Estimated by a model fitted to DFT

Task: estimate the ML-predicted r²SCAN+rVV10 result for the cubic LiAlSi(100)/orthorhombic RuAs2(101) interface.
Answer: W_sep 2.36 J/m^2